Estimates, from a fitted model

Datasheet — Ba2Ni0.89Zn0.11CrO6
ML-estimated relative permittivity ........ 16.1
Datasheet — DyGeTaO6 (Pnma)
ML-estimated relative permittivity ........ 21.8
Datasheet — Er5Ti3P5O26
ML-estimated relative permittivity ........ 13.4
Datasheet — AlSnNbO6
ML-estimated relative permittivity ........ 20.8